Task: estimate the ML-r²SCAN result for a neutral silicon vacancy defect (Vac_Si) in Mn3Co3Si2 (space group No. 160) (under silicon-rich conditions).
Answer: formation enthalpy 2.77 eV